Every entry in this file is a machine-learned estimate of what the listed functional would return, not a calculated or measured result. Some random noise has been added.

Density functional theory with estimated r²SCAN puts the segregation energy (final minus initial energy as the dopant leaves the semiconductor interior for the best interface site) for an interstitial Zr atom at an interface site in the YPt2/Si(110) stack (remark: an idealized interface) at about -2.2 eV.
The association energy (neutral pair from neutral constituents, energy cost of separating the pair) obtained with estimated HSE06 for B substituting for W paired with the O interstitial in tungstenite (WS$_2$) (P6$_3$/mmc) is about 1.4 eV.
The estimated r²SCAN functional places the segregation energy per atom (most stable interface position minus a position inside the semiconductor) for Se at a site normally held by Si at the SiGe(110) face beneath a layer of Ca5Ge3 (remark: an idealized interface) at -1.98 eV.
If estimated HSE06 is used for a complex of one vacancy and two Zn and one Al on adjoining lattice sites in germanium (remark: all defects neutral), the resulting overall binding energy is 2.62 eV.
Next is a complex of C replacing Zr and an O vacancy defect (CZr–VO) in zircon (O4SiZr), where estimated HSE06 puts the binding energy Eb (positive = bound) for neutral pair from neutral constituents at 1.0 eV.
The short answer is that the estimated HSE06 neutral complex binding energy for an adsorbed Cu atom as a nearest neighbour of an extra Ag atom on the monolayer in 1L-WS2 is 1.1 eV.
For reference, the estimated r²SCAN+rVV10 work of separation for a film of Sb(0001) on CoSi2(111) (fluorite type) with F at 7.3 atoms per nm² at the interface (remark: this method has passed no lab check, and failed one on pairs that react) is 0.43 J m⁻².
